Estimates for ideal, clean interfaces

## Pnma NdRhO3(100) on Pnma GdAlO3(001)
ML-predicted r2SCAN+rVV10 results
W_sep: 3.26 J m-2

## P6/mmm BaAg₅(0001) on top of C2/c SnNb₂O₆(100)
ML-predicted r2SCAN+rVV10 results
remark: this method failed a lab check: work of separation
W_sep: 1.24 J m-2

## Pm3̄m HfRu(110) on top of P3̄m1 TiTe₂(0001)
ML-predicted r2SCAN+rVV10 results
W_sep: 1.94 J m-2

## Ta₂B(101) with a Mg(0001) overlayer
ML-predicted r2SCAN+rVV10 results
remark: this method has passed no lab check, and failed one on pairs that react
W_sep: 2.56 J m-2

## C2/m Hf₂Te(001) on top of Pm3̄m TbZn(110)
ML-predicted r2SCAN+rVV10 results
W_sep: 1.72 J m-2

## I4/mcm KInTe₂(211) on top of P6₃/mmc InSe(0001)
ML-predicted r2SCAN+rVV10 results
W_sep: 0.21 J m-2

## Pmmn Ag₃Sn(100) on top of Pm3̄m CoGa(110)
ML-predicted r2SCAN+rVV10 results
W_sep: 2.09 J m-2

## I4/mmm TiH₂(101) on top of R3̄m MoB₂(101̄1)
ML-predicted r2SCAN+rVV10 results
W_sep: 3.42 J m-2

## Pm3̄n Mo₃Si(100) on top of Fm3̄m ThN(100)
ML-predicted r2SCAN+rVV10 results
W_sep: 2.68 J m-2

## Im3̄m Li(110) on top of P6₃/mmc SrCuAs(101̄0)
ML-predicted r2SCAN+rVV10 results
remark: this method failed a lab check: work of separation
W_sep: 1.09 J m-2

## I4₁/amd YSi₂(001) on top of Cmce Bi₂TeO₆(110)
ML-predicted r2SCAN+rVV10 results
remark: this method failed a lab check: work of separation
W_sep: 2.66 J m-2

## Pa3̄ PdAs₂(110) on top of Fm3̄m MgO(100)
ML-predicted r2SCAN+rVV10 results
remark: this method failed a lab check: work of separation
W_sep: 0.44 J m-2

## LiAlO₂(100) with a Pt(111) overlayer
ML-predicted r2SCAN+rVV10 results
remark: this method failed a lab check: a work of adhesion's change between two substrates
W_sep: 0.65 J m-2

## P4₃2₁2 Y₂Ge₂O₇(001) on top of P4/nmm AcOBr(001)
ML-predicted r2SCAN+rVV10 results
W_sep: 0.53 J m-2

## Fddd Sc₂Te₃(001) on top of Pm3̄m SrZrO₃(110)
ML-predicted r2SCAN+rVV10 results
W_sep: 1.42 J m-2

## P6₃/mmc ZrNi₃(101̄1) on top of Fm3̄m Ni(100)
ML-predicted r2SCAN+rVV10 results
W_sep: 4.3 J m-2